# Predictions of a model fitted to DFT for possibly hypothetical materials (not first-principles results)

[ML-r²SCAN] tetragonal VAgSb (111) (P4/nmm): surface energy per unit area = 0.80 J/m²
[an ML model of a dielectric-dependent hybrid with spin–orbit coupling] β-Ga0.5Sc1.5O3/β-Ga1.5Al0.5O3 heterojunction on β-Al0.25Ga1.75O3(−201) (remark: this method failed a lab check): conduction band offset Ec(second layer) − Ec(first layer) = -1.12 eV
[ML-PBEsol with spin–orbit coupling] trigonal Hf2TaCoTe7 (P-3m1): ρ(300 K) = 106 μΩ cm
[ML-r2SCAN with HSE06's shift] amorphous Hf0.89Ta0.11O1.14N0.61 (remark: a learned potential made the glass; this method failed a lab check): estimated Eg (Tauc) = 3.44 eV
[ML-r2SCAN+rVV10 with HSE06 band edges] AlGa3CuSb4Te (P-1), Pb on Ga's site, in the growth that favours it most (remark: further charges may be stable): formation energy ΔEf with the Fermi level at the center of the bandgap = 1.00 eV
[ML-r2SCAN+rVV10] Pb2TiO6 (P321), (21-31) surface: IP = 7.19 eV
[ML-HSE] orthorhombic ZnGa2SnS6 (Pnma): estimated Eg = 2.44 eV
[ML-r²SCAN] hexagonal AgAuAl (P63/mmc): bulk modulus B0 = 124 GPa
[ML-r2SCAN with HSE06's shift] amorphous Al2O3-TiO2-WO3 (37 mol% Al2O3 and 6.8 mol% WO3, balance TiO2) (remark: a learned potential made the glass; this method failed a lab check): estimated Eg (Tauc) = 4.16 eV
[ML-r²SCAN] tetragonal Sr5Pd2In (I4/mcm): bulk modulus B0 = 28.7 GPa
[ML-r2SCAN+rVV10 with HSE06 band edges] P-4m2 InGaP2(112) [zincblende (110)] on Fd-3m Si(111): valence band offset Ev(film) − Ev(substrate) = -0.36 eV
[ML-r²SCAN] cubic Mg6MnS8 (Fm-3m): heat of formation = -1.48 eV per atom
[ML-HSE] monoclinic Sn2P2Se6 (001) (P21/c), from the bulk band edges: IP = 5.75 eV
[ML-HSE] rhombohedral SrCdHf7O16 (R3), Cd-on-Hf antisite defect (CdHf) (remark: further charges may be stable): (1+/0) level relative to the valence band maximum = 0.74 eV
[ML-r²SCAN] hexagonal Dy6Ga3Sn7 (P-6), neutral Ga vacancy (VGa), Ga-rich: energy of formation = 1.15 eV
[ML-r2SCAN+rVV10 with HSE06 band edges] Fm-3m RbCl(100) on P3121 Te(10-10): valence band offset Ev(film) − Ev(substrate) = -2.66 eV
[ML-r2SCAN with HSE06's shift] amorphous Hf0.37Si0.32Al0.31O0.92N0.62 (remark: a learned potential made the glass; this method failed a lab check): estimated Eg (Tauc) = 4.10 eV
[an ML model of a dielectric-dependent hybrid with spin–orbit coupling] PbTi0.75Zr0.25O3/BiSc0.75Al0.25O3 heterojunction on SrSnO3(001) (remark: this method failed a lab check): conduction band offset Ec(second layer) − Ec(first layer) = 0.72 eV
[ML-r2SCAN+rVV10] amorphous SiO2/Ta2O5-doped HfO2 (8.1 mol% SiO2 and 1.5 mol% Ta2O5) (remark: a learned potential made the glass): dens. = 8.90 g cm⁻³
[ML-r²SCAN] tetragonal SrAl6Sb2 (P4/mmm): estimated Eg = 0.00 eV
[ML-r2SCAN+rVV10 with HSE06 band edges] V(110)/CaSnO3(001) (orthorhombic perovskite structure) stack: Schottky barrier Φn = 0.08 eV
[ML-r2SCAN+rVV10] monoclinic Tl2HfI2Br4 (C2/m): heat of formation = -1.21 eV per atom
[ML-r²SCAN] PdAlGe (I4/mcm): free-carrier plasma frequency = 6.20 eV
[ML-r2SCAN+rVV10 with HSE06 band edges] Pt(111)/K-terminated KMgF3(001) (cubic perovskite structure) stack: Schottky barrier Φn = 6.27 eV